Machine-learned estimates follow: all values approximate what the named method would give, and none is a calculation or measurement. Some random noise has been added.

ML-predicted r2SCAN+rVV10 puts the relaxed separation work (lower of the values for leaving the impurity on the film or on the substrate) for the interface between Ti(0001) and bismite-type Bi2O3(-101) containing F at an areal density of 6.6 nm^-2 (remark: this method failed a lab check: a work of adhesion's change between two substrates) at 3.14 J/m².
The predicted neutral complex binding energy for the B_Si substitutional defect and interstitial Nb in adjacent positions in the SiGe, ordered as zinc blende (the real alloy is random) lattice, using ML-predicted HSE06, is 1.8 eV.
The value we adopt for the ML-predicted HSE06 pair binding energy (neutral charge states, negative if unbound) of the Ag_i defect taken up by an empty Al lattice site in θ-Al2O3 is about 9.9 eV.
Entry for Nb2Se (relaxed from COD 2106860) on Si(001) with an interstitial Ru atom at the interface (remark: an idealized interface): ML-predicted r2SCAN segregation energy (minimum dopant energy over interface sites minus its energy within the semiconductor) = -0.49 eV.
For the binding energy (cost of moving the two defects far apart, all species neutral) of Ga occupying one Ge site and Ba substituting for Ge side by side in germanium, ML-predicted HSE06 yields about 1.0 eV.
[ML-predicted r2SCAN+rVV10] The relaxed work of separation (cost per unit area of detaching the film, with the impurity on the more favourable face) for a layer of Ag(001) on a substrate of MgF2(100) (rutile structure) with Al impurities at 3.6e14 cm⁻² sandwiched between them (remark: this method failed a lab check: a work of adhesion's change between two substrates) is 0.4 J/m2.
We consider the first-neighbour pair formed by substitutional Cr on the In site and F at a site normally held by As in In0.5Ga0.5As, with In and Ga in alternate (001) planes (the real alloy is mostly random), for which the ML-predicted HSE06 neutral binding energy (referenced to the two isolated neutral defects, positive if pairing is favoured) is 0.00 eV.
When a defect pair in zinc-blende GaAs with substitutional Ta on the Ga site next to one Te atom in place of a host As atom is treated with ML-predicted HSE06, the defect-pair binding energy (all species neutral, positive for attraction) is 0.5 eV.
The ML-predicted HSE06 prediction for the binding energy (separated minus paired, all defects neutral) of an extra Ru atom between lattice sites and the As_S substitutional defect on neighbouring sites in WS2 (P63/mmc) is about 1.6 eV.
The ML-predicted HSE06 incremental binding energy (separate cluster and interstitial minus the combined complex, all neutral) for Si containing the Zr_i defect attached to a vacancy decorated with four Ga on adjacent substitutional sites is 1.9 eV.
Method: ML-predicted HSE06; property: neutral complex binding energy; structure: a complex of substitutional N on the O site and the Be-on-Ga substitution at nearest-neighbour separation in InGaZnO4 (P2/m); value: about 0.0 eV.
